Properties predicted by machine learning for materials that may not exist (not first-principles results)

Within ML-r²SCAN+rVV10 with HSE06 band edges, Tl(0001) on LiTaO3(11−20) (lithium niobate structure) is found to have an electron barrier of 0.9 eV. Within ML-r²SCAN+rVV10, amorphous Co81Sc12Al7 oxide (remark: a learned potential made the glass) is found to have a Young's modulus of 116 GPa. Within ML-r²SCAN+rVV10, orthorhombic B2RuO7 [Cmcm] is found to have an energy of formation of -1.5 eV/atom. Within ML-r²SCAN with HSE06's shift, amorphous S38W32Zn20Sn10 oxide (remark: a learned potential made the glass; this method failed a lab check) is found to have a predicted Tauc gap of 4.3 eV. Within ML-GW (G0W0 from HSE06), orthorhombic RaSc2Te4 [Cccm] is found to have a predicted band gap of 1.8 eV. Within ML-r²SCAN and PBEsol+U, tetragonal Rb2Cu2O3 [I41/amd] is found to have an electronic permittivity of 4.5. Within an ML model of the study of a defect (r²SCAN, against HSE06's band edges, with one trapped carrier's self-interaction removed), the H_{i} defect in orthorhombic GaNb3O9 [Pmc21] (remark: further charges may be stable) is found to have a defect's formation energy in mid-gap, under the growth that favours it of -0.7 eV. Within ML-r²SCAN, orthorhombic RhInSn2 [Cmcm] is found to have a shear modulus of 33 GPa. Within ML-r²SCAN, an amorphous SiO2/HfO2 gate stack with AgO_x dipole layer (remark: a learned potential made the glass; this method failed a lab check; the HfO2 is largely crystalline) is found to have a threshold shift of -0.95 V. Within ML-r²SCAN+rVV10 with HSE06 band edges, MgWO4(−111) covered by Cu3Au(111) is found to have an electron barrier of 0.8 eV. I4/mmm In(110) on P63mc CdS(10-10) was studied in ML-r²SCAN+rVV10 with HSE06 band edges (remark: this method failed a lab check), where its electron barrier equals 0.4 eV. Within ML-HSE, orthorhombic PdCu3F6 [Cmmm] is found to have a predicted band gap of 0.5 eV. Within ML-r²SCAN, monoclinic Lu2Zn8Si3O17 [P21/c] is found to have a predicted band gap of 3.0 eV. a tetragonal Tl2TaO4(110) slab [I4/mmm] was studied in ML-RPBE, where its adsorption energy of CO by RPBE equals -0.3 eV. β-ScGaO3/β-Ga1.75Al0.25O3 on β-Ga2O3(010) was studied in an ML model of a dielectric-dependent hybrid + spin-orbit coupling (remark: this method failed a lab check), where its electron barrier from the first layer into the second equals -0.9 eV. The Te_{Tl} defect in rhombohedral Tl2SrTe2 [R-3m] (at the allowed chemical potentials that minimize its formation energy) was studied in ML-r²SCAN+rVV10 with HSE06 band edges (remark: further charges may be stable), where its formation energy with Fermi level in mid gap equals 0.8 eV.